Estimates for ideal, clean interfaces

Within ML-estimated r²SCAN+rVV10, bcc Cs(111) on L12 Ni3Si(111) is found to have an ideal work of separation of 1 J m-2. Within ML-estimated r²SCAN+rVV10, P4/mbm Hf3Si2(100) on Pnma IrSi(011) is found to have an ideal work of separation of 3.6 J m-2. hexagonal Ru(10-10) on D022 NbGa3(101) was studied in ML-estimated r²SCAN+rVV10, where its ideal work of separation equals 4.3 J m-2. Within ML-estimated r²SCAN+rVV10, a film of Rh(001) on SnO2(101) (remark: this method failed a lab check: a work of adhesion's change between two substrates) is found to have an ideal work of separation of 2.36 J m-2. rhombohedral Ca2AsI(0001) on chalcopyrite AgAlTe2(101) was studied in ML-estimated r²SCAN+rVV10, where its ideal work of separation equals 0.2 J m-2. P41212 Ti5Si4(100) on I4/mmm Pt2Si(101) was studied in ML-estimated r²SCAN+rVV10, where its ideal work of separation equals 3.73 J m-2. tetragonal Co2B(101) on monoclinic TaS3(10-1) was studied in ML-estimated r²SCAN+rVV10, where its ideal work of separation equals 1.49 J m-2. Cmc21 WP2(010) on I41/amd ScVO4(110) was studied in ML-estimated r²SCAN+rVV10 (remark: this method failed a lab check: work of separation), where its ideal work of separation equals 0.6 J m-2. monoclinic NbSe3(10-1) on cubic Nb3Pt(110) was studied in ML-estimated r²SCAN+rVV10, where its ideal work of separation equals 2.55 J m-2. Within ML-estimated r²SCAN+rVV10, cubic Yb(111) on trigonal MgBr2(0001) (remark: this method failed a lab check: work of separation) is found to have an ideal work of separation of 0.36 J m-2. Within ML-estimated r²SCAN+rVV10, zircon-type ZrSiO4(100) on trigonal MgAl2C2(0001) is found to have an ideal work of separation of 1.3 J m-2. hexagonal YCu5(10-10) on orthorhombic Rh2O3(100) was studied in ML-estimated r²SCAN+rVV10 (remark: this method failed a lab check: work of separation), where its ideal work of separation equals 3.94 J m-2. Within ML-estimated r²SCAN+rVV10, body-centered tetragonal In(101) on hexagonal La(0001) is found to have an ideal work of separation of 2.05 J m-2. Within ML-estimated r²SCAN+rVV10, P3121 GeO2(10-10) on Pna21 CdP2(110) is found to have an ideal work of separation of 1.46 J m-2. Within ML-estimated r²SCAN+rVV10, cubic NiMnSb(100) on TiSi2(001) [Fddd] is found to have an ideal work of separation of 3.32 J m-2. Within ML-estimated r²SCAN+rVV10, Fm-3m Pd(110) on Fm-3m Rh2P(100) is found to have an ideal work of separation of 3.68 J m-2.